Neural-network predictions.

Task: estimate the ML-r2SCAN result for Ag2OF (P-6m2).
Answer: Debye temperature 199 K